Estimates, from a fitted model

Columns: ML-estimated fundamental band gap [eV]; ML-estimated thermal conductivity [W/m·K]; ML-estimated elastic modulus E [gigapascals]; ML-estimated formation enthalpy [eV/atom]; ML-estimated highest zone-center phonon frequency [cm-1]
Cs2Nb2P2S11 2.17 1.02 26 -0.91 642
CdAgSeBr 2.08 0.57 27 -0.58 204
As2Pd3S8 1.85 3.81 29 -0.27 482
Sb2P2Se 0.75 1.67 51 -0.09 340
Sb2Se2.9S0.1 1.16 0.83 34 -0.26 244
Rb3RuO8 1.70 1.17 28 -1.07 946
Eu2YInSiTe7 0.96 0.65 43 -1.13 317
N0.9O0.1 4.35 2.04 10 0.58 2572
P21/c Rb3CeP2O8 3.81 1.71 75 -2.92 1092
Cd0.2In0.8Sb0.9Te0.1 0.28 2.76 52 -0.16 189
Cs0.58Rb0.42SnI3 1.40 0.293 18 -1.00 108
Ba2Sr0.3Ca0.7Ag1.86Se2O2 2.06 1.09 80 -2.00 404
Al1.48Ga0.52O3 7.20 10.6 330 -3.16 818
K2Pd0.4Sn0.6C2 2.31 1.92 34 0.01 1761
F-43m CdTe0.85Ni0.15 1.17 1.03 43 -0.41 190
Li1.001Ca0.998Ce0.001PO4 7.85 3.01 100 -3.05 1118